Output of a DFT surrogate for real and hypothetical materials (not first-principles results)

* junction between GaAs and AlP0.0625As0.9375 on a (001) GaP substrate: ML-HSE06 + SOC (remark: this method failed a lab check) conduction band offset ΔE_c (positive if lower in GaAs) -0.46 eV
* junction between InP0.8125As0.1875 and Mg0.625Hg0.375S on a (001) InP substrate: ML-HSE06 + SOC (remark: this method failed a lab check) conduction band offset ΔE_c (positive if lower in InAs0.1875P0.8125) 0.04 eV
* junction between Al0.25Ga0.75As0.625P0.375 and Al0.25Ga0.75As0.0625Sb0.9375 on a (001) In0.43Ga0.57As substrate: ML-HSE06 + SOC (remark: this method failed a lab check) conduction band offset ΔE_c (positive if lower in Al0.25Ga0.75As0.625P0.375) 0.30 eV
* GaSb/Al0.3125Ga0.6875As0.0625Sb0.9375 on InP(001): ML-HSE06 + SOC (remark: this method failed a lab check) conduction band offset ΔE_c (positive if lower in GaSb) 0.04 eV
* junction between InAs and GaSb0.6875As0.3125 on a (001) AlAs0.375Sb0.625 substrate: ML-HSE06 + SOC (remark: this method failed a lab check) conduction band offset ΔE_c (positive if lower in InAs) 0.65 eV
* junction between InP0.25As0.75 and Ge on a (001) Si0.5Ge0.5 substrate: ML-HSE06 + SOC (remark: this method failed a lab check) conduction band offset ΔE_c (positive if lower in InAs0.75P0.25) 0.48 eV
* junction between Ge0.875Si0.125 and Ga0.875In0.125As on a (001) GaAs substrate: ML-HSE06 + SOC (remark: this method failed a lab check) conduction band offset ΔE_c (positive if lower in Si0.125Ge0.875) -0.16 eV
* junction between ZnTe0.6875Se0.3125 and Cd0.6875Mg0.3125S0.625Se0.375 on a (110) InP substrate: ML-HSE06 + SOC (remark: this method failed a lab check) conduction band offset ΔE_c (positive if lower in ZnSe0.3125Te0.6875) -0.77 eV